Estimated by a model fitted to DFT

With ML-HSE06, we obtain for one La atom in place of a host Al atom immediately neighbouring In at a site normally held by Al in α-Al2O3 a binding energy (attraction positive) for In_Al(-2) + La_Al(0) → In_Al–La_Al(-2) of 0.55 eV.
Calculations on a complex of an O interstitial and an interstitial vanadium atom in monoclinic O2Zr (P2_1/c) with ML-predicted HSE06 yield a pair binding energy for neutral pair from neutral constituents (energy cost of separating the pair) of 3.63 eV.